Please note that all values here are machine-learned estimates of the indicated method's results, not actual calculations or measurements. Some random noise has been added.

Going by ML-predicted r2SCAN, the interface segregation energy for Sb on a host lattice site at the buried interface of Ta (bcc)-covered Si(001) (remark: an idealized interface) should be about -0.9 eV.
As for an interface between Cu (fcc) and Si(110) containing a single Mn interstitial (remark: an idealized interface), the interfacial dopant segregation energy with ML-predicted r2SCAN comes out at -1.8 eV.
We report the ML-predicted HSE06 binding energy (energy released when two neutral defects form a neutral pair) for substitutional Bi on the P site immediately neighbouring the Li-on-Ga substitution in GaP as about 0.7 eV.
The short answer is that the ML-predicted HSE06 neutral-pair binding energy (positive when the pair is more stable than its separate neutral parts) for SiGe (F-43m) containing a single Re atom replacing Si and a single Li atom replacing Ge as nearest neighbours is 2.7 eV.
